Estimates for ideal, clean interfaces

Formula & Theory & Remark & W_sep [J/m^2] \\
\hline
Fm-3m Pd(110) on Pm-3m CuAu3(100) & surrogate r²SCAN+rVV10 & - & 3.41 \\
hexagonal TaSi2(0001) covered by cubic Ti3AlC(110) & surrogate r²SCAN+rVV10 & - & 4.56 \\
monoclinic CuAl(11-2) covered by cubic K(110) & surrogate r²SCAN+rVV10 & - & 0.97 \\
hexagonal Pd2Si(0001) covered by hexagonal Ti2InN(0001) & surrogate r²SCAN+rVV10 & - & 4.23 \\
cubic PaN(100) covered by cubic Fe(110) & surrogate r²SCAN+rVV10 & - & 3.98 \\
orthorhombic AlGaN2(010) [wurtzite (10-10)] covered by cubic HfMo2(111) & surrogate r²SCAN+rVV10 & this method failed a lab check: work of separation & 3.35 \\
cubic ScAl3(100) covered by hexagonal V2GaC(0001) & surrogate r²SCAN+rVV10 & - & 4.25 \\
P4/mmm FePt(101) on Pnma MgB4(001) & surrogate r²SCAN+rVV10 & this method failed a lab check: work of separation & 2.86 \\
P42/mnm MgF2(101) on C2/c ZnSiO3(100) & surrogate r²SCAN+rVV10 & - & 0.86 \\
trigonal BaMg2As2(0001) covered by hexagonal Zr5Ge3(0001) & surrogate r²SCAN+rVV10 & this method failed a lab check: work of separation & 2.28 \\
Im-3m W(110) on P213 PtAl(111) & surrogate r²SCAN+rVV10 & - & 4.2 \\
tetragonal FePt(001) covered by hexagonal Zr5Al3C(10-11) & surrogate r²SCAN+rVV10 & - & 4.19 \\
Cd(0001)–fluorite-structured CdF2(111) interface & surrogate r²SCAN+rVV10 & this method failed a lab check: a work of adhesion's change between two substrates & 0.61 \\
monoclinic HfZrO4(102) [ferroelectric hafnia (210)] covered by rhombohedral NaNO3(10-11) & surrogate r²SCAN+rVV10 & - & 0.95 \\
Fm-3m Co2FeAl(100) on P-3m1 Co2AlSi2(01-11) & surrogate r²SCAN+rVV10 & - & 4.01 \\
P21/m Pt6Si5(001) on Pnnm InS(101) & surrogate r²SCAN+rVV10 & this method failed a lab check: work of separation & 1.55 \\